Estimates, from a fitted model

For each compound: ML-estimated characteristic Debye temperature [K]; ML-estimated formation enthalpy [eV/atom]; ML-estimated thermal conductivity λ [W m⁻¹ K⁻¹]
GaAs5Se8 193 -0.23 0.98
AlEuO₁₂Rb₂Si₄ 407 -3.1 2.91
B₂CaNi₃ 542 -0.40 39.8
GeNbNi₂ 235 -0.43 10.0
NbPbSe₂ 162 -0.8 6.3
As₂O₁₀SrTa₂ 368 -2.5 2.28
Sr₀.₈₅In₀.₁₅Ni₅As₃ 329 -0.50 8.4
Hf₀.₈Zr₀.₂C₀.₉₆₇ 581 -1.1 33.1
As₅Cs₃S₁₈Si₂ 188 -0.57 0.92
CdCoEr₄ 204 -0.28 0.88
Nb₀.₈Zr₀.₂ 237 -0.05 19.7
Cl2Zn3Te4O12 283 -1.4 1.83
Ba₄Ni₇Sn₂ 181 -0.31 3.88
Ti4Zn2O 428 -1.0 5.7
C₁₉Dy₉Yb₆ 329 -0.47 9.3
Tm₀.₆₈Lu₀.₃₂CoC₂ 438 -0.43 12.1